Machine-learning estimates, not calculations

According to ML-predicted r2SCAN+rVV10, cubic Li2Te (110) deposited on hexagonal LiO (10-12) has an interface separation energy of 1.17 J m⁻².